Machine-learning estimates, not calculations

| Crystal | Symmetry | Case | Theory | Remark | Energy of the 0/-1 transition above the valence band top [eV] |
|---|---|---|---|---|---|
| quartz (SiO2) | P3221 | C on Si's site next to Ca on Si's site | surrogate HSE06 | shallow levels aren't counted | 2.48 |